Approximate values from a learned model for known or invented materials (not calculations)

* Rh2PtZn (space group I-4m2): ML-r²SCAN absorption of a small sphere in water (400 to 700 nm) 9.02 μm²/μm³
* BeAl5ZnGaS11 (space group P21/c): ML-r2SCAN and r2SCAN+rVV10 highest polar longitudinal frequency 596 cm-1
* orthorhombic TaCoAs (space group Pnma): ML-r²SCAN universal anisotropy index 0.281
* tetragonal In3Sn2P3Se (space group P4/mmm): ML-r2SCAN+rVV10 interband ε2 (1 eV) 17.8